# Approximate values from a learned model

tetragonal Nb₂VSb in P4₂/mmc, neutral niobium vacancy, under niobium-rich conditions | ML-r²SCAN | E_f 2.44 eV
In₀.₂₅Al₀.₇₅As₀.₉₃₇₅P₀.₀₆₂₅/In₀.₅₆₂₅Ga₀.₄₃₇₅As₀.₅₆₂₅P₀.₄₃₇₅ heterojunction, pseudomorphic on GaAs(001) | ML-HSE06 + spin-orbit coupling (remark: this method failed a lab check) | CBO (In₀.₅₆₂₅Ga₀.₄₃₇₅As₀.₅₆₂₅P₀.₄₃₇₅ relative to In₀.₂₅Al₀.₇₅As₀.₉₃₇₅P₀.₀₆₂₅) -0.38 eV